Surrogate-model predictions for materials that may not exist (not simulated directly)

ordered Hg0.5Cd0.5F2 (P4/mmm) by ML-r2SCAN+rVV10 → m_h* 3.06 m₀
PbMgOF2 (Cmcm) by ML-r2SCAN+rVV10 → m_h* 1.94 m₀